{"formula": "Pnnm FeSe2(010) on F-43m GaAs(110)", "xc": "ML-r²SCAN+rVV10", "remark": "this method failed a lab check", "ideal work of separation (W_sep) [J/m²]": 0.97}
{"formula": "lanthanum yttriate", "sg": "Pnma, #62", "case": "(011) surface plane, from the bulk band edges", "xc": "ML-hybrid DFT (HSE06)", "ionization energy [eV]": 5.14}
{"formula": "BaSrMgBi2", "sg": "Cmc21, #36", "case": "(100) surface plane", "xc": "ML-r²SCAN+rVV10", "ionization energy [eV]": 3.83}
{"formula": "interface of Ca0.5Pb0.5HfO3 with CaZrO3, strained to KTaO3 (001)", "xc": "an ML model of a dielectric-dependent hybrid + SOC", "remark": "this method failed a lab check", "conduction band discontinuity ΔE_c (positive if higher in CaZrO3) [eV]": 0.38}
{"formula": "SrPaO2N", "sg": "I4/mcm, #140", "case": "point defect Sr_i", "xc": "ML-r²SCAN with HSE06 band edges", "remark": "further charges may be stable", "transition level ε(1+/0) measured from the VBM [eV]": 2.95}
{"formula": "Zr2Pt2GaBi", "sg": "I-42d", "case": "N on Bi's site, in the growth that favours it most", "xc": "ML-r²SCAN with HSE06 band edges", "remark": "further charges may be stable", "formation energy ΔE_f with the Fermi level at the center of the bandgap [eV]": 5.64}
{"formula": "IrOs4Pt3", "sg": "P-1, #2", "xc": "ML-DFT (r2SCAN)", "bulk modulus K [GPa]": 348}
{"formula": "Cr2RhC", "sg": "Pnma, #62", "xc": "ML-DFT (r2SCAN)", "Drude plasma frequency [eV]": 2.06}
{"formula": "Zr4CoGa", "sg": "P4/mcc, #124", "case": "(100) surface plane", "xc": "ML-DFT (r2SCAN)", "adsorption energy of H2O calculated with the r²SCAN functional [eV]": -1.02}
{"formula": "BiGeSbO6", "sg": "P312, #149", "xc": "ML-DFT (r2SCAN)", "electron band mass [m_0]": 0.47}
{"formula": "La4Mg5Ge6", "sg": "Cmc21, #36", "xc": "ML-DFT (r2SCAN)", "predicted bandgap [eV]": 0.00}
{"formula": "NdGe3O8", "sg": "Pnnm, #58", "xc": "ML-DFT (r2SCAN)", "remark": "4f levels left out", "predicted bandgap [eV]": 0.34}